Approximate values: calculated results with some random noise added.

The approximate r2SCAN+rVV10 with HSE06 band edges prediction for the φ_Bn of Pt₃Sn (111) on top of α-cristobalite-type SiO₂ (101) is about 4.6 eV.
This section concerns the SiGe (Ge fraction 0.5)/SiSn (Sn fraction 0.0625) interface, pseudomorphic on Si(001), whose CBO (Si₀.₉₃₇₅Sn₀.₀₆₂₅ relative to Si₀.₅Ge₀.₅) in approximate HSE06+SOC is about -0.36 eV.
The value we adopt for the approximate HSE06+SOC CBO (AlAs₀.₈₇₅P₀.₁₂₅ relative to GaAs) of the GaAs/AlAsP (P fraction 0.125) interface, pseudomorphic on GaAs(001) is 0.09 eV.
The approximate HSE06+SOC data give the CBO (In₀.₁₂₅Ga₀.₈₇₅As relative to In₀.₂₅Ga₀.₇₅P) for the InGaP (In fraction 0.25)/InGaAs (In fraction 0.125) interface, pseudomorphic on In₀.₁₈₇₅Al₀.₈₁₂₅P(001) as about -0.46 eV.
Result for a monoclinic LuNbO₄ (110)/monoclinic Ag₂SiS₃ (001) stack, approximate r2SCAN+rVV10 with HSE06 band edges level, CBO (LuNbO₄ relative to Ag₂SiS₃): about 1.1 eV.
For a defect pair of Si replacing B and Si replacing B (Si_B–Si_B) in BN (F4̄3m, no. 216), the E_b for neutral pair from neutral constituents (positive means attraction) expected from approximate hybrid DFT (HSE06) is 2.0 eV.
Approximate r2SCAN+rVV10 with HSE06 band edges φ_Bn for Mo (110) on top of NaF (110): 2.34 eV.
